# Surrogate-model predictions for known or invented materials

Ti4VGa3(11-21) surface (No. 162)
functional: ML-r2SCAN meta-GGA
surface energy: 2.0 J/m2

Sc3V11C12 (P-1), (01-1) surface
functional: ML-r2SCAN meta-GGA
surface energy: 1.7 J/m2